non-crystalline Bi0.85Mg0.15OxNy (N/(N+O) = 0.49) / ML-r²SCAN with HSE06's shift (remark: a learned potential made the glass; this method failed a lab check) / estimated optical band gap Eg from the Tauc plot: 2.04 eV
non-crystalline Nb2O5-doped SiO2 (20.5 mol% Nb2O5) / ML-r²SCAN with HSE06's shift (remark: a learned potential made the glass; this method failed a lab check) / estimated optical band gap Eg from the Tauc plot: 4.77 eV
amorphous Hf91Ge9 oxide / ML-r²SCAN with HSE06's shift (remark: a learned potential made the glass; this method failed a lab check) / estimated optical band gap Eg from the Tauc plot: 5.38 eV
non-crystalline Hf0.83Sc0.17OxNy (N/(N+O) = 0.5) / ML-r²SCAN with HSE06's shift (remark: a learned potential made the glass; this method failed a lab check) / estimated optical band gap Eg from the Tauc plot: 3.21 eV
non-crystalline As4Ge44Se52 / ML-r²SCAN with HSE06's shift (remark: a learned potential made the glass; this method failed a lab check) / estimated optical band gap Eg from the Tauc plot: 1.02 eV
non-crystalline Ta2O5-Bi2O3-HfO2-GeO2 (25.2 mol% Bi2O3, 16.8 mol% HfO2 and 15.1 mol% GeO2, balance Ta2O5) / ML-r²SCAN with HSE06's shift (remark: a learned potential made the glass; this method failed a lab check) / estimated optical band gap Eg from the Tauc plot: 4.29 eV
non-crystalline Hf0.93Al0.07O1.965 / ML-r²SCAN with HSE06's shift (remark: a learned potential made the glass; this method failed a lab check) / estimated optical band gap Eg from the Tauc plot: 5.50 eV
non-crystalline ZrO2-Y2O3-La2O3 (25 mol% Y2O3 and 17.9 mol% La2O3, balance ZrO2) / ML-r²SCAN with HSE06's shift (remark: a learned potential made the glass; this method failed a lab check) / estimated optical band gap Eg from the Tauc plot: 5.24 eV
non-crystalline Ta2O5-MgO-SiO2-Y2O3 (30.5 mol% SiO2, 23.2 mol% Ta2O5 and 9.3 mol% Y2O3, balance MgO) / ML-r²SCAN with HSE06's shift (remark: a learned potential made the glass; this method failed a lab check) / estimated optical band gap Eg from the Tauc plot: 5.17 eV
non-crystalline B0.92Si0.08OxNy (N/(N+O) = 0.29) / ML-r²SCAN with HSE06's shift (remark: a learned potential made the glass; this method failed a lab check) / estimated optical band gap Eg from the Tauc plot: 5.51 eV
non-crystalline Na2O-WO3 (37 mol% Na2O, balance WO3) / ML-r²SCAN with HSE06's shift (remark: a learned potential made the glass; this method failed a lab check) / estimated optical band gap Eg from the Tauc plot: 4.53 eV
non-crystalline Zr0.95Al0.05O1.975 / ML-r²SCAN with HSE06's shift (remark: a learned potential made the glass; this method failed a lab check) / estimated optical band gap Eg from the Tauc plot: 5.08 eV
amorphous La53Ag47 oxide / ML-r²SCAN with HSE06's shift (remark: a learned potential made the glass; this method failed a lab check) / estimated optical band gap Eg from the Tauc plot: 2.97 eV
non-crystalline Sb34Si9Sn38Te19 / ML-r²SCAN with HSE06's shift (remark: a learned potential made the glass; this method failed a lab check) / estimated optical band gap Eg from the Tauc plot: 0.27 eV
non-crystalline Al2O3-Nb2O5 (42 mol% Nb2O5, balance Al2O3) / ML-r²SCAN with HSE06's shift (remark: a learned potential made the glass; this method failed a lab check) / estimated optical band gap Eg from the Tauc plot: 4.37 eV
non-crystalline Ga10Ge13Se13Te64 / ML-r²SCAN with HSE06's shift (remark: a learned potential made the glass; this method failed a lab check) / estimated optical band gap Eg from the Tauc plot: 0.68 eV
amorphous Ni87Ti13 oxide / ML-r²SCAN with HSE06's shift (remark: a learned potential made the glass; this method failed a lab check) / estimated optical band gap Eg from the Tauc plot: 4.00 eV
non-crystalline Zr0.8Te0.2OxNy (N/(N+O) = 0.35) / ML-r²SCAN with HSE06's shift (remark: a learned potential made the glass; this method failed a lab check) / estimated optical band gap Eg from the Tauc plot: 3.01 eV
amorphous Si60Y34La6 oxynitride with 72% N / ML-r²SCAN with HSE06's shift (remark: a learned potential made the glass; this method failed a lab check) / estimated optical band gap Eg from the Tauc plot: 4.02 eV
non-crystalline La19S47Sn4Te30 / ML-r²SCAN with HSE06's shift (remark: a learned potential made the glass; this method failed a lab check) / estimated optical band gap Eg from the Tauc plot: 1.23 eV
amorphous Ge30Hf30Si22Y18 oxynitride with 26% N / ML-r²SCAN with HSE06's shift (remark: a learned potential made the glass; this method failed a lab check) / estimated optical band gap Eg from the Tauc plot: 4.15 eV
non-crystalline Ge13S30Sb18Te39 / ML-r²SCAN with HSE06's shift (remark: a learned potential made the glass; this method failed a lab check) / estimated optical band gap Eg from the Tauc plot: 0.94 eV
amorphous P30Sb19Se51 / ML-r²SCAN with HSE06's shift (remark: a learned potential made the glass; this method failed a lab check) / estimated optical band gap Eg from the Tauc plot: 1.35 eV
non-crystalline SiO2/TiO2/La2O3-doped GeO2 (14.6 mol% SiO2, 5.2 mol% TiO2 and 4.2 mol% La2O3) / ML-r²SCAN with HSE06's shift (remark: a learned potential made the glass; this method failed a lab check) / estimated optical band gap Eg from the Tauc plot: 4.97 eV
non-crystalline As12B38In43Sn7 / ML-r²SCAN with HSE06's shift (remark: a learned potential made the glass; this method failed a lab check) / estimated optical band gap Eg from the Tauc plot: 1.00 eV
non-crystalline Hf0.89Ba0.11OxNy (N/(N+O) = 0.41) / ML-r²SCAN with HSE06's shift (remark: a learned potential made the glass; this method failed a lab check) / estimated optical band gap Eg from the Tauc plot: 3.38 eV
non-crystalline B2O3-doped MgO (19.8 mol% B2O3) / ML-r²SCAN with HSE06's shift (remark: a learned potential made the glass; this method failed a lab check) / estimated optical band gap Eg from the Tauc plot: 5.48 eV
amorphous Te84Cr16 oxide / ML-r²SCAN with HSE06's shift (remark: a learned potential made the glass; this method failed a lab check) / estimated optical band gap Eg from the Tauc plot: 3.43 eV
amorphous Zr86Hf14 oxynitride with 33% N / ML-r²SCAN with HSE06's shift (remark: a learned potential made the glass; this method failed a lab check) / estimated optical band gap Eg from the Tauc plot: 3.31 eV
non-crystalline Nb2O5-ZrO2 (37.9 mol% Nb2O5, balance ZrO2) / ML-r²SCAN with HSE06's shift (remark: a learned potential made the glass; this method failed a lab check) / estimated optical band gap Eg from the Tauc plot: 4.29 eV
non-crystalline P2O5-TeO2-Ta2O5 (31.9 mol% TeO2 and 10.1 mol% Ta2O5, balance P2O5) / ML-r²SCAN with HSE06's shift (remark: a learned potential made the glass; this method failed a lab check) / estimated optical band gap Eg from the Tauc plot: 4.30 eV
non-crystalline La2O3-Lu2O3-SiO2 (28.7 mol% Lu2O3 and 26.1 mol% SiO2, balance La2O3) / ML-r²SCAN with HSE06's shift (remark: a learned potential made the glass; this method failed a lab check) / estimated optical band gap Eg from the Tauc plot: 5.33 eV